# Surrogate-model predictions for materials that may not exist (not calculations)

Q: What does ML-r2SCAN give for Ga63W29Hf8 metallic glass (remark: a learned potential made the glass; the modulus is about 15% above a fully relaxed glass's)?
A: The Young's modulus of elasticity is 121 GPa.

Q: What does ML-r²SCAN+rVV10 give for amorphous Pb62Nb28Cu10 oxide (remark: a learned potential made the glass)?
A: The Young's modulus of elasticity is 36.8 GPa.

Q: What does ML-r²SCAN+rVV10 give for a-(In2O3)0.739(SnO2)0.157(WO3)0.104 (remark: a learned potential made the glass)?
A: The Young's modulus of elasticity is 105 GPa.

Q: What does ML-r²SCAN+rVV10 give for a-Te33Se67 (remark: a learned potential made the glass)?
A: The Young's modulus of elasticity is 14.9 GPa.

Task: estimate the ML-r²SCAN+rVV10 result for a-Ta0.94Zr0.06O0.26N1.473 (remark: a learned potential made the glass).
Answer: Young's modulus of elasticity 163 GPa

Q: What does ML-r²SCAN+rVV10 give for a-Mo32As15Te41Se12 (remark: a learned potential made the glass)?
A: The Young's modulus of elasticity is 38.1 GPa.

Task: estimate the ML-r2SCAN result for a-Fe43B31P26 (remark: a learned potential made the glass; the modulus is about 15% above a fully relaxed glass's).
Answer: Young's modulus of elasticity 181 GPa

Q: What does ML-r²SCAN+rVV10 give for a-Ge18Sb27Te21Se34 (remark: a learned potential made the glass)?
A: The Young's modulus of elasticity is 21.6 GPa.

Task: estimate the ML-r²SCAN+rVV10 result for a-(B2O3)0.56(In2O3)0.275(ZnO)0.165 (remark: a learned potential made the glass).
Answer: Young's modulus of elasticity 74 GPa

Q: What does ML-r²SCAN+rVV10 give for a-(SiO2)0.675(B2O3)0.172(Al2O3)0.152 (remark: a learned potential made the glass)?
A: The Young's modulus of elasticity is 60 GPa.

Q: What does ML-r²SCAN+rVV10 give for amorphous W65Zn35 oxide (remark: a learned potential made the glass)?
A: The Young's modulus of elasticity is 43.4 GPa.

Task: estimate the ML-r2SCAN result for amorphous Ni59Pd25Fe12P4 (remark: a learned potential made the glass; the modulus is about 15% above a fully relaxed glass's).
Answer: Young's modulus of elasticity 107 GPa

Q: What does ML-r²SCAN+rVV10 give for a-Ge15Si23Te62 (remark: a learned potential made the glass)?
A: The Young's modulus of elasticity is 19.6 GPa.

Task: estimate the ML-r²SCAN+rVV10 result for a-B24C12N12H52 (at.%, mass density 2.376 g cm⁻³) (remark: a learned potential made the glass).
Answer: Young's modulus of elasticity 306 GPa

Task: estimate the ML-r²SCAN+rVV10 result for a-(B2O3)0.439(TiO2)0.561 (remark: a learned potential made the glass).
Answer: Young's modulus of elasticity 62 GPa

Task: estimate the ML-r²SCAN+rVV10 result for a-Zr21Ta5Si74 (mass density 3.097 g cm⁻³) (remark: a learned potential made the glass).
Answer: Young's modulus of elasticity 183 GPa